ML estimates for possibly hypothetical materials (not first-principles results):

At the ML-DFT (r2SCAN) level, amorphous Al0.52Si0.44Ti0.04O1.119N0.414 (remark: a learned potential made the glass) shows an E_form of -2.46 eV/atom.
According to ML-DFT (r2SCAN), HfTa4Mo12W (C2/m) has an estimated energy gap of 0.00 eV.
At the ML-DFT (r2SCAN) level, B2C3Ta2Zr11 (Cmcm) (remark: without LO-TO splitting) shows a highest-frequency Γ mode without LO–TO splitting of 641 cm^-1.
At the ML-DFT (r2SCAN) level, barium gallium tantalum oxide (Ba2GaTaO6) (Fm-3m) shows an average electron effective mass of 1.71 m0.
At the ML-HSE06+SOC level, the InGaAs (In fraction 0.875)/GaAs0.75N0.25 heterojunction on a (001) InP substrate (remark: this method failed a lab check) shows a conduction band lineup (second layer measured from the first layer) of 0.38 eV.
According to ML-hybrid DFT (HSE06), a (010)-oriented NaH2SbO4·H2O surface (P21/m) (from the bulk band edges) has a VBM depth below vacuum of 7.69 eV.
At the ML-r2SCAN+rVV10 level, Ac2Be2O5 (C2/c) shows an average electron effective mass of 0.75 m0.
At the ML-r2SCAN+rVV10 level, the Sr3Ti2O7(001)/Nb4N5(001) interface (remark: this method failed a lab check) shows a W_sep of 1.62 J m⁻².
According to ML-HSE06+SOC, the AlAsSb (Sb fraction 0.9375)/In0.1875Ga0.8125As0.5Sb0.5 heterojunction on a (110) AlSb substrate (remark: this method failed a lab check) has a valence band lineup (first layer measured from the second layer) of -0.33 eV.
At the ML-DFT (r2SCAN) level, lithium orthotantalate (I-43m) shows a bulk modulus B of 104 GPa.
At the ML-DFT (r2SCAN) level, Na4Mg4Pb3 intermetallic (C2/m) shows a ħω_p of 1.96 eV.
At the ML-r2SCAN+rVV10 with HSE06 band edges level, an interstitial H atom in Mg2P2Se6 (R-3) (in the growth regime where the defect forms most readily) (remark: further charges may be stable) shows a formation energy with the Fermi level at midgap of 1.69 eV.
According to ML-r2SCAN+rVV10, amorphous Ag84Si6Te10 (remark: a learned potential made the glass) has a ρ of 8.50 g/cm^3.
At the ML-r2SCAN+rVV10 level, amorphous Te51Nb25Ni24 oxynitride with 43% N (remark: a learned potential made the glass) shows an E_form of -1.11 eV/atom.
According to ML-HSE06+SOC, the GaSb/In0.8125Al0.125Ga0.0625As0.75Sb0.25 heterojunction on a (001) InAs substrate (remark: this method failed a lab check) has a valence band lineup (first layer measured from the second layer) of 0.42 eV.
At the ML-r2SCAN with HSE06 band edges level, an Al dopant on a Sn site in kesterite silver zinc tin sulfide (in the growth regime where the defect forms most readily) (remark: further charges may be stable) shows a formation energy with the Fermi level at midgap of 0.35 eV.
At the ML-r2SCAN+D3 level, amorphous Ge32Si10Te20Se38 (remark: a learned potential made the glass) shows an estimated band gap (tail states excluded) of 1.38 eV.
According to ML-r2SCAN+rVV10 with HSE06 band edges, Mg vacancy in Mg2Hg2Te3Se (C2) (in the growth that favours it most) (remark: further charges may be stable) has a formation energy with the Fermi level at midgap of 1.30 eV.
According to ML-hybrid DFT (HSE06), AcFe2O8Rh (P2/m) has an estimated energy gap of 0.67 eV.
According to ML-DFT (r2SCAN), LaBi3IrO8 (Cm) has an estimated energy gap of 0.11 eV.
According to ML-r2SCAN+rVV10 with HSE06 band edges, a RuAl(110) coating on CaMoO4(001) has a barrier height ΦBn of 0.71 eV.
According to ML-DFT (r2SCAN), amorphous W48Mo45Mg7 (remark: a learned potential made the glass; the modulus is about 15% above a fully relaxed glass's) has an E of 180 GPa.
At the ML-r2SCAN with hybrid band edges level, a-N0.6Zr0.4O1.7 in contact with GaN (remark: a learned potential made the glass; this method failed a lab check) shows a conduction-edge offset (insulator minus the semiconductor) of 1.51 eV.
At the ML-DFT (r2SCAN) level, rubidium magnesium phosphide (RbMg4P3) (P4/mmm) shows a hole effective mass of 1.11 m0.